- CaWOs in Cmcm: ML-r2SCAN+rVV10 shear modulus G 47.5 GPa
- monoclinic Te4S4(021) in C2/c: ML-r2SCAN meta-GGA surface energy γ 0.11 J/m2